compound	symmetry	theory	RI at 589 nm (polarization ⊥ c)
Ag₂BGaSe₄	No. 82	ML-r²SCAN shifted to the HSE06 gap	3.1
AlRh₃S₈Zn₂	No. 166	ML-r²SCAN shifted to the HSE06 gap	3.4
AgCuMgSe₄Sn	No. 82	ML-r²SCAN+rVV10 shifted to the HSE06 gap	2.9
S₆SiSn₄	No. 164	ML-r²SCAN+rVV10 shifted to the HSE06 gap	3.7
Ag6Ge2SnS8	P-4m2	ML-r²SCAN shifted to the HSE06 gap	2.9
Ra2Pt2Br3Cl9	R-3m	ML-r²SCAN+rVV10 shifted to the HSE06 gap	2.3
As₂BaCd₂	No. 139	ML-r²SCAN shifted to the HSE06 gap	4.2
strontium orthovanadate	No. 167	ML-r²SCAN shifted to the HSE06 gap	2.0
PbSr₄Te₅	No. 139	ML-r²SCAN shifted to the HSE06 gap with spin–orbit coupling	3.4
LiRb₃S₈U₃	No. 166	ML-r²SCAN+rVV10 shifted to the HSE06 gap	2.6
silver metaborate	No. 166	ML-r²SCAN+U shifted to the HSE06 gap	1.9
SeSnS2	I-42d	ML-r²SCAN+rVV10 shifted to the HSE06 gap	3.0
Cl₇Cs₃H₄I₂Te	No. 139	ML-r²SCAN+rVV10 shifted to the HSE06 gap	2.1
strontium tellurate	No. 181	ML-r²SCAN+U shifted to the HSE06 gap	1.7
Ag₂GeMgS₄	No. 82	ML-r²SCAN shifted to the HSE06 gap	2.5
BiScSe₃	No. 160	ML-r²SCAN shifted to the HSE06 gap with spin–orbit coupling	4.2
AmO₈P₂Rb₃	No. 164	ML-r²SCAN shifted to the HSE06 gap	1.6
O₆RhY₃	No. 148	ML-r²SCAN shifted to the HSE06 gap	2.1
ordered CdSe₀.₂₅S₀.₇₅	No. 121	ML-r²SCAN shifted to the HSE06 gap	2.5
FrCs2CeP2S8	R3	ML-r²SCAN shifted to the HSE06 gap with spin–orbit coupling	2.0
Mg3MoN4	P-42m	ML-r²SCAN shifted to the HSE06 gap	2.4
B₂HgS₂Se₂	No. 166	ML-r²SCAN+rVV10 shifted to the HSE06 gap	3.2
AsCaI₆Rb	No. 149	ML-r²SCAN+U+rVV10 shifted to the HSE06 gap	2.4
CsVF6	R-3m	ML-r²SCAN shifted to the HSE06 gap	1.6
AgCl₆Mn₂Na	No. 146	ML-r²SCAN+rVV10 shifted to the HSE06 gap	1.9
Li₂PS₄Y	No. 121	ML-r²SCAN shifted to the HSE06 gap	2.7
Cu₃LuTe₃	No. 148	ML-r²SCAN shifted to the HSE06 gap	4.1
Au₃Bi₃NpS₈	No. 166	ML-r²SCAN+rVV10 shifted to the HSE06 gap	3.7
GaILa₄O₁₁Sr	No. 149	ML-r²SCAN shifted to the HSE06 gap	2.1
Ag₂F₆NaRh	No. 148	ML-r²SCAN shifted to the HSE06 gap	1.7
Cl₂CsF₂In	No. 123	ML-r²SCAN+rVV10 shifted to the HSE06 gap	1.6
AgInS₄Zn₂	No. 121	ML-r²SCAN shifted to the HSE06 gap	2.6